Surrogate-model predictions

formula & space group & case & method & remark & result \\
\hline
zinc-blende ZnSe & - & Ge hopping between interstitial positions, q=-2 & estimated hybrid DFT (HSE06) & - & migration barrier 0.97 eV \\
wurtzite gallium mononitride & P63mc & complex of vanadium at an interstitial site and C replacing N & estimated hybrid DFT (HSE06) & shallow levels aren't counted & trap level E_t − E_v (+1/+2) 1.97 eV \\
diamond cubic Si & Fd-3m & B on Si's site next to interstitial vanadium (V, which isn't a vacancy) & estimated hybrid DFT (HSE06) & shallow levels aren't counted & trap level E_t − E_v (0/+1) 0.83 eV \\
beta-trisilicon tetranitride & - & Na–Hf defect pair (Na_Si–Hf_Si) & ML-estimated hybrid DFT (HSE06) & shallow levels aren't counted & trap level E_t − E_v (-3/-2) 2.59 eV \\
CdTe & F-43m & Ti migration by the vacancy mechanism, zinc-blende, on Cd's site, paired with a vacancy of Cd, charge 0 & ML-estimated hybrid DFT (HSE06) & - & migration barrier 1.43 eV \\
cassiterite (tin(IV) oxide) & - & H–Te defect pair (H_i–Te_O) & ML-hybrid DFT (HSE06) & - & binding energy E_b (energy released on pairing) for Te_O^{+6} + H_i^{+1} → (Te_O-H_i)^{+7} -1.43 eV \\
2H-moly disulfide & P63/mmc & N–O defect pair (N_i–O_S) & estimated hybrid DFT (HSE06) & - & binding energy E_b (energy released on pairing) for O_S^{0} + N_i^{0} → (O_S-N_i)^{0} 0.5 eV \\
beta-gallium sesquioxide & - & Ga–Ti defect pair (Ga_i–Ti_Ga) & ML-estimated hybrid DFT (HSE06) & - & binding energy E_b (energy released on pairing) for neutral pair from neutral constituents 0.29 eV \\
cubic diamond (carbon) & - & K–As defect pair (K_C–As_C) & surrogate hybrid DFT (HSE06) & shallow levels aren't counted & trap depth E_c − E_t (+1/+2) 5.13 eV \\
bixbyite In2O3 & Ia-3 & Sb on In's site next to W on In's site & surrogate hybrid DFT (HSE06) & - & binding energy E_b (energy released on pairing) for neutral pair from neutral constituents -0.86 eV \\
rhombohedral lanthanum aluminium oxide & - & Cd hopping between interstitial positions, q=+2 & ML-hybrid DFT (HSE06) & - & migration barrier 1.12 eV \\
low quartz (silicon(IV) oxide) & - & F–Nb defect pair (F_i–Nb_Si) & ML-predicted hybrid DFT (HSE06) & - & binding energy E_b (energy released on pairing) for neutral pair from neutral constituents 4.58 eV \\
MgO (magnesium monoxide) & Fm-3m & Na–B defect pair (Na_i–B_Mg) & ML-hybrid DFT (HSE06) & shallow levels aren't counted & trap level E_t − E_v (+1/+2) 5.22 eV \\
θ-aluminum(III) oxide & - & Ta hopping between interstitial positions, q=+5 & ML-DFT (r2SCAN) & - & migration barrier 2.27 eV \\
zinc-blende boron nitride & - & Ca hopping between interstitial positions, q=+2 & ML-predicted DFT (r2SCAN) & - & migration barrier 2.04 eV \\
wurtzite aluminium nitride & - & Br hopping between interstitial positions, q=+3 & estimated DFT (r2SCAN) & - & migration barrier 1.96 eV \\
BAs & F-43m & Hf migration by the interstitial mechanism, zinc-blende, charge 0 & ML-hybrid DFT (HSE06) & - & migration barrier 2.63 eV \\
wurtzite zinc monoxide & - & Se hopping between interstitial positions, q=+4 & ML-estimated DFT (r2SCAN) & - & migration barrier 1.37 eV \\
rutile (titanium(IV) oxide) & - & Mn–Si defect pair (Mn_i–Si_Ti) & ML-estimated hybrid DFT (HSE06) & shallow levels aren't counted & trap level E_t − E_v (+1/+2) 2.38 eV \\
zinc-blende AlAs & F-43m & Zn on Al's site next to a vacancy of Al & ML-predicted hybrid DFT (HSE06) & shallow levels aren't counted & trap level E_t − E_v (-2/-1) 1.02 eV \\
3C-gallium monophosphide & - & F–Ca defect pair (F_i–Ca_Ga) & surrogate hybrid DFT (HSE06) & - & binding energy E_b (energy released on pairing) for neutral pair from neutral constituents 1.43 eV \\
4H-carborundum & - & C–F defect pair (C_i–F_C) & ML-predicted hybrid DFT (HSE06) & - & binding energy E_b (energy released on pairing) for F_C^{+1} + C_i^{0} → (F_C-C_i)^{+1} 4.32 eV \\
zinc-blende gallium monoarsenide & - & Ni–Mg defect pair (Ni_Ga–Mg_Ga) & surrogate hybrid DFT (HSE06) & shallow levels aren't counted & trap depth E_c − E_t (-2/-1) 0.89 eV \\
cubic calcium difluoride & - & vacancy–Si defect pair (v_Ca–Si_Ca) & estimated hybrid DFT (HSE06) & shallow levels aren't counted & trap level E_t − E_v (+1/+2) 1.05 eV \\
diamond-cubic germanium & Fd-3m & Li–Bi defect pair (Li_Ge–Bi_Ge) & estimated hybrid DFT (HSE06) & shallow levels aren't counted & trap level E_t − E_v (-2/0) 0.31 eV \\
2H-WS2 & P63/mmc & Mg on W's site next to interstitial Ni & ML-estimated hybrid DFT (HSE06) & - & binding energy E_b (energy released on pairing) for Fermi level at the conduction band minimum 0.8 eV \\
ordered zinc-blende As2GaIn & - & H hopping between interstitial positions, q=-1 & ML-estimated DFT (r2SCAN) & - & migration barrier 0.73 eV \\
monoclinic hafnium(IV) oxide & P21/c & O–Be defect pair (O_i–Be_Hf) & surrogate hybrid DFT (HSE06) & shallow levels aren't counted & trap depth E_c − E_t (0/+1) 4.67 eV \\
zinc-blende SiGe & F-43m & Be on Ge's site next to a vacancy of Ge, an ordered alloy & estimated hybrid DFT (HSE06) & - & binding energy E_b (energy released on pairing) for Fermi level at the conduction band minimum -0.47 eV \\
sinoite (disilicon dinitride oxide) & - & Te–Si defect pair (Te_N–Si_N) & ML-predicted hybrid DFT (HSE06) & shallow levels aren't counted & trap level E_t − E_v (-2/0) 5.44 eV \\
monoclinic zirconium(IV) oxide & P21/c & vacancy–Zn defect pair (v_Zr–Zn_Zr) & ML-hybrid DFT (HSE06) & - & binding energy E_b (energy released on pairing) for Zn_Zr^{-2} + v_Zr^{-4} → (Zn_Zr-v_Zr)^{-6} -0.98 eV \\
hafnon (hafnium(IV) silicate) & - & Sb–La defect pair (Sb_Hf–La_Hf) & estimated hybrid DFT (HSE06) & - & binding energy E_b (energy released on pairing) for La_Hf^{-1} + Sb_Hf^{-2} → (La_Hf-Sb_Hf)^{-3} -0.46 eV \\